Estimated by a model fitted to DFT

* film of L12-ordered CuAu3(110) on cubic YPd3(111): surrogate r2SCAN+rVV10 work of separation W_sep 2.73 J/m²
* film of cubic CoGa(110) on orthorhombic K2S3(110): surrogate r2SCAN+rVV10 (remark: this method failed a lab check: work of separation) work of separation W_sep 0.85 J/m²
* Fm-3m PmPo(100) on I4/m Ga2Te5(101): surrogate r2SCAN+rVV10 (remark: this method failed a lab check: work of separation) work of separation W_sep 0.96 J/m²
* film of L12-ordered CuAu3(100) on monoclinic HfTe3(001): surrogate r2SCAN+rVV10 work of separation W_sep 1.19 J/m²
* Pb(111)/Ta-terminated Ta2N(10−11) (ε-Fe2N structure): surrogate r2SCAN+rVV10 (remark: this method has passed no lab check, and failed one on pairs that react) work of separation W_sep 2.68 J/m²
* film of cubic GaAs(111)B on rhombohedral NaTmS2(0001): surrogate r2SCAN+rVV10 work of separation W_sep 0.88 J/m²
* film of cubic SrMg(110) on rhombohedral NdAlO3(10-14): surrogate r2SCAN+rVV10 (remark: this method failed a lab check: work of separation) work of separation W_sep 1.29 J/m²
* film of NaCl-type GdSb(100) on cubic LaPd3(111): surrogate r2SCAN+rVV10 work of separation W_sep 1.96 J/m²
* film of cubic PdCu3(111) on bcc Cs(111): surrogate r2SCAN+rVV10 work of separation W_sep 0.95 J/m²
* R-3m RbDyS2(10-14) on P212121 Ag2GeO3(011): surrogate r2SCAN+rVV10 work of separation W_sep 1.24 J/m²
* film of hexagonal Pm(0001) on hexagonal TaB2(10-12): surrogate r2SCAN+rVV10 work of separation W_sep 3.45 J/m²
* film of α-Ti3SiC2(10-12) on tetragonal FePt(001): surrogate r2SCAN+rVV10 work of separation W_sep 4.06 J/m²
* film of cubic Mo3Ga(100) on CaFe2O4-type SrY2O4(001): surrogate r2SCAN+rVV10 (remark: this method failed a lab check: work of separation) work of separation W_sep 1.7 J/m²
* Fd-3m NdMg2(111) on P63/mmc Pm(0001): surrogate r2SCAN+rVV10 work of separation W_sep 1.96 J/m²
* film of cubic AgCl(110) on hexagonal LaSeF(10-10): surrogate r2SCAN+rVV10 work of separation W_sep 0.69 J/m²
* film of orthorhombic Sb2S3(101) on orthorhombic PdS2(001): surrogate r2SCAN+rVV10 work of separation W_sep 0.26 J/m²
* I-42d AgAlTe2(101) on Pmn21 Ag3PS4(100): surrogate r2SCAN+rVV10 work of separation W_sep 0.83 J/m²
* film of tetragonal V8N(110) on hexagonal MnSb(10-10): surrogate r2SCAN+rVV10 work of separation W_sep 2.97 J/m²
* Mo(110)/Ti-terminated Ti2AlN(0001) (211 MAX structure): surrogate r2SCAN+rVV10 (remark: this method has passed no lab check, and failed one on pairs that react) work of separation W_sep 5.84 J/m²
* film of hcp Er(10-11) on tetragonal Rb2CaH4(001): surrogate r2SCAN+rVV10 (remark: this method failed a lab check: work of separation) work of separation W_sep 0.63 J/m²
* P42/mmc PtS(101) on Fd-3m Y2Ti2O7(100): surrogate r2SCAN+rVV10 work of separation W_sep 1.3 J/m²
* film of CsCl-type YbPd(110) on rhombohedral AlF3(10-14): surrogate r2SCAN+rVV10 (remark: this method failed a lab check: work of separation) work of separation W_sep 1.48 J/m²
* film of tetragonal TiAl3(112) on orthorhombic HfSi2(010): surrogate r2SCAN+rVV10 work of separation W_sep 3.63 J/m²
* film of orthorhombic BaPd(010) on 3C-Ag(110): surrogate r2SCAN+rVV10 work of separation W_sep 1.23 J/m²